Output of a DFT surrogate (not calculations).

crystal, space group, case, method, remark, result
Ba2Tm6TcSb2O19, R-3, -, ML-r²SCAN and HSE06, -, ε_s 18.6
Al4Ga4NiO12, I41/amd, 300 K, ML-r²SCAN+U, -, isotope-pure lattice thermal conductivity (LTC) 12.6 W/mK
amorphous SiO2/HfO2 stack with an oxide layer whose cations are 50% lithium and 50% magnesium, -, -, ML-r²SCAN, a learned potential made the glass; this method failed a lab check; the HfO2 is largely crystalline, threshold-voltage change (ΔV_TH) -0.658 V
"a-Si0.586C0.414:H (13 at.% H, 2.248 g/cm3)", -, -, ML-r²SCAN+rVV10, a learned potential made the glass, Young's modulus 144 GPa
Sr3In11BPdRh, Pmmn, "Rh/Pd site exchange, charge: 0", ML-r²SCAN, -, swap energy ΔE_swap for two nearby atoms 0.16 eV
"a-Si:H (47 at.% H, 2.073 g/cm3)", -, -, ML-r²SCAN+rVV10, a learned potential made the glass, E_form 0.22 eV/atom
Zr0.2Si0.8O2/4H-SiC stack, -, -, ML-r²SCAN with hybrid band edges, a learned potential made the glass; this method failed a lab check, conduction band offset (Si0.8Zr0.2O2 relative to 4H-SiC) 2.38 eV
bismuth monoxide (BiO), C2/m, -, ML-r²SCAN, -, bare plasma frequency ω_pl 2.62 eV
Ag2ZrBr6, R-3, -, ML-HSE06, -, predicted band gap 3.08 eV
Sr12Y6V12InO4, P2, -, ML-r²SCAN+rVV10, -, shear modulus of elasticity 20.9 GPa
TiN(001)/LaGaO3(100) (orthorhombic perovskite type) interface, -, -, ML-r²SCAN+rVV10, this method failed a lab check, interfacial work of separation 1.55 J/m2
Rb3Er2Cl9, P63mc, -, ML-r²SCAN+rVV10, -, average electron effective mass 2.66 m_0
Ba8Y3Cu12Si, P-62m, (20-21) surface, ML-RPBE, -, RPBE ΔE_ads(*O) -2.37 eV
CuNiSbS3, P212121, W-on-Sb substitution (WSb), ML-r²SCAN with HSE06 band edges, further charges may be stable, (0/1−) thermodynamic transition level above the valence band edge 1.13 eV
C7H3OIF2, P-1, -, ML-r²SCAN+rVV10, -, hole mass 4.7 m_0
"KSb0.5Nb0.5O3–PbSnO3 heterointerface, coherently strained to (001)-oriented LaScO3", -, -, an ML model of a dielectric-dependent hybrid+SOC, this method failed a lab check, valence band offset ΔE_v (positive if lower in PbSnO3) -0.72 eV
gallium monoxide (GaO), I4/mmm, -, ML-r²SCAN, -, ε_s 9.2
USbS, P4/nmm, -, ML-r²SCAN, -, heat of formation -1.33 eV/atom
HfNiRu2Ga2, I4/mmm, -, "ML-r²SCAN, from the Fermi surface", -, average plasma frequency 2.79 eV
HfZr3Al6Ga2N8(112), C2, -, ML-r²SCAN+rVV10, -, γ_surf 1.81 J/m2
Zn4W3TeO16, C2, "neutral O vacancy defect (VO), oxygen-rich environment", ML-HSE06, -, defect formation enthalpy ΔH_f 1.95 eV
6H-SiC(0001)–YIr2 interface, -, -, ML-r²SCAN with HSE06 band edges, this method failed a lab check, n-SBH 1.25 eV
"a-Si–Te–Se (22 at.% Si, 26 at.% Te and 52 at.% Se)", -, -, ML-HSE06, a learned potential made the glass, predicted band gap (tail states excluded) 2.10 eV
Al5Te8, F-43m, -, ML-r²SCAN, -, shear modulus of elasticity 11.6 GPa